K6NpO6 (space group R-3) | ML-r2SCAN | isotope-pure κph at T = 300 K, averaged over directions (BTE, r2SCAN): 2.15 W/(m K)
Mg6Cd2SeTe7 (space group P-4m2) | ML-r2SCAN | isotope-pure κph at T = 300 K, averaged over directions (BTE, r2SCAN): 6.0 W/(m K)
Zn2Mo3O8 (zinc molybdenum oxide) (space group No. 186), at 300 kelvin | ML-r²SCAN+U | isotope-pure lattice thermal conductivity (LTC): 10.8 W/(m K)
NdBa2SbO6 (space group No. 148) | ML-r2SCAN | isotope-pure κph at T = 300 K, averaged over directions (BTE, r2SCAN): 1.35 W/(m K)
VAsO4F (space group No. 12), at 300 kelvin | ML-r²SCAN+U | isotope-pure lattice thermal conductivity (LTC): 6.5 W/(m K)
YZn3As3 (yttrium zinc arsenide) (space group No. 194), at 300 kelvin | ML-r2SCAN | isotope-pure lattice thermal conductivity (LTC): 2.80 W/(m K)
CsRbGa2S4 (cesium rubidium gallium sulfide) (space group No. 15), at 300 kelvin | ML-r2SCAN | isotope-pure lattice thermal conductivity (LTC): 0.59 W/(m K)
ScSb3S6 (space group No. 11) | ML-r2SCAN | isotope-pure κph at T = 300 K, averaged over directions (BTE, r2SCAN): 1.36 W/(m K)
InAl2Sb3 (indium aluminum antimonide) (space group No. 119), temperature: 300 | ML-r²SCAN+rVV10 | isotope-pure κph at T = 300 K, averaged over directions (BTE, r2SCAN): 16.5 W/(m K)
ScLiGeO4 (space group No. 62) | ML-r2SCAN | isotope-pure κph at T = 300 K, averaged over directions (BTE, r2SCAN): 3.7 W/(m K)
Ag2SO3F2 (space group No. 62), at 300 kelvin | ML-r²SCAN+U | isotope-pure lattice thermal conductivity (LTC): 0.60 W/(m K)
ScYTe2Se2 (space group No. 4), temperature: 300 | ML-r2SCAN | isotope-pure κph at T = 300 K, averaged over directions (BTE, r2SCAN): 0.81 W/(m K)